(010) Sr3Cr3Te8S4 surface in P1
functional: ML-r²SCAN+U
specific surface energy: 0.26 J/m2

(112) CsRb2TeF surface in Pna2_1
functional: ML-DFT-r2SCAN
specific surface energy: 0.23 J/m2

PdZn/InGaP2 (001) contact
functional: ML-r²SCAN with HSE06 band edges
remark: this method failed a lab check
Schottky barrier height for electrons: 0.87 eV

CeNdNi7P4 in C2/m
functional: ML-DFT-r2SCAN
ħω_p: 2.20 eV